ML estimates (not calculations)

| Compound | Space group | Theory | C12 [GPa] |
|---|---|---|---|
| LuScWO6 | No. 25 | ML-DFT-r2SCAN | 127 |
| Y6Ge2RuS14 | No. 66 | ML-DFT-r2SCAN | 44 |
| Zn4Rh2PtBi | P1 | ML-DFT-r2SCAN | 103 |
| Bi5V2O12 | No. 5 | ML-r2SCAN+U and HSE06 | 59 |
| BaAuRhO4 | Imma | ML-r2SCAN+U | 80 |
| BaZrO4 | No. 1 | ML-DFT-r2SCAN | 75 |
| K8CoO6 | P63cm | ML-r2SCAN+U and HSE06 | 27 |
| Sr3Re4Ni5Ge2Te2O32 | No. 2 | ML-r2SCAN+U | 51 |
| Ca4PtCu3 | Pmm2 | ML-DFT-r2SCAN | 32 |
| ZrSO3 | No. 62 | ML-DFT-r2SCAN | 75 |
| Pr5Ag2Bi3Pd5 | Pc | ML-r2SCAN+rVV10 | 66 |
| BaFeRh2 | No. 160 | ML-DFT-r2SCAN | 76 |
| Sb6MoW2O18 | P-1 | ML-DFT-r2SCAN | 21 |
| CaNi4P2 | No. 136 | ML-DFT-r2SCAN | 115 |
| Y3Ga5 | No. 20 | ML-DFT-r2SCAN | 48 |
| CrNi9Zn2 | No. 123 | ML-DFT-r2SCAN | 163 |
| ZrAg6Sb | No. 123 | ML-DFT-r2SCAN | 82 |
| La5Al2As6Rh9 | Im-3m | ML-DFT-r2SCAN | 96 |
| Y4Al9Cu3Ir2Au3 | P-3 | ML-DFT-r2SCAN | 83 |
| Y3CuSi8Ni8 | No. 129 | ML-DFT-r2SCAN | 83 |
| BaMg8Zn2GaAu2 | No. 99 | ML-DFT-r2SCAN | 28 |
| CaYCo5 | No. 123 | ML-DFT-r2SCAN | 61 |
| V6CoNiN | No. 71 | ML-DFT-r2SCAN | 150 |
| SrLaAg2Zn2 | No. 164 | ML-DFT-r2SCAN | 57 |
| TmSb | I41/amd | ML-r2SCAN+rVV10 | 33 |
| BaAu2GaSn | P4/nmm | ML-DFT-r2SCAN | 35 |
| Cs2Sr(SeO3)2 | No. 166 | ML-DFT-r2SCAN | 31 |
| AsNi2Pd6 | No. 69 | ML-DFT-r2SCAN | 151 |
| Hf2GaTe | No. 123 | ML-DFT-r2SCAN | 67 |
| Sc2Ag3Au | No. 8 | ML-DFT-r2SCAN | 92 |
| SrNaZnGe2 | No. 6 | ML-DFT-r2SCAN | 23 |
| Sc3FeAs4S4 | No. 62 | ML-DFT-r2SCAN | 46 |